## orthorhombic GdTh₅ in Cmmm
ML-r²SCAN results
transverse acoustic velocity: 1.71 km/s

## hexagonal CaCo₄Ru in P-6m2
ML-r²SCAN results
transverse acoustic velocity: 2.70 km/s